Properties predicted by machine learning for materials that may not exist (not simulated directly).

crystal	symmetry	functional	result
ZnTiV2O8	P2	ML-hybrid DFT (HSE06)	ε∞ 5.59
MnCo3O8	R-3m, No. 166	ML-r²SCAN+U and HSE06	ε∞ 7.37
LaK2SbS4	R-3m, No. 166	ML-DFT (r2SCAN)	clamped-ion permittivity ε∞ computed with the r2SCAN functional 5.99
C12H21NO2	P-1, No. 2	ML-DFT (r2SCAN)	ε∞ 2.47
Cd2BeMgY2Te7	P1, No. 1	ML-DFT (r2SCAN)	clamped-ion permittivity ε∞ computed with the r2SCAN functional 7.58
TiAs2O7	C2, No. 5	ML-HSE06, on the structure from r²SCAN+U	ε∞ 3.69
YN	Fm-3m, No. 225	ML-DFT (r2SCAN)	ε∞ 9.5
SnK2F4	Cc, No. 9	ML-hybrid DFT (HSE06)	ε∞ 2.35
Mo4Ga2Ba5Se14O2	P21, No. 4	ML-hybrid DFT (HSE06)	ε∞ 6.62
SbCuAl2Te4	Cm, No. 8	ML-r²SCAN and r²SCAN+rVV10	ε∞ 10.0
CsSbB2O6	Cc, No. 9	ML-hybrid DFT (HSE06)	ε∞ 2.79
Pb15Zr16PoO48	Cm	ML-hybrid DFT (HSE06)	ε∞ 5.31